Approximate values: calculated results with some random noise added.

The approximate HSE06 result for the E_bind for neutral pair from neutral constituents (positive means attraction) of Mg on Ga's site next to S on O's site in β-Ga2O3 (C2/m) is 0.96 eV.
Question: For C on S's site next to C on S's site in 2H-WS2 (P63/mmc), what is the E_bind for neutral pair from neutral constituents (positive means attraction) in approximate HSE06? Answer: about 1.19 eV.
In the approximate HSE06 description of an Y_Hf-La_Hf pair in ferroelectric orthorhombic hafnium oxide, the E_bind for neutral pair from neutral constituents (positive means attraction) is about 1.29 eV.
Applied to a C_Si-B_Si pair in 3C-silicon carbide, approximate HSE06 gives the E_bind for neutral pair from neutral constituents (positive means attraction) as about 0.82 eV.
For a V_Sc-V_O pair in cubic scandium oxide (Ia-3), approximate HSE06 gives the E_bind for neutral pair from neutral constituents (positive means attraction) as about 6.26 eV.
The approximate HSE06 E_bind for neutral pair from neutral constituents (positive means attraction) for a V_S-Nb_W pair in tungstenite (tungsten disulfide) (P63/mmc) is -0.11 eV.
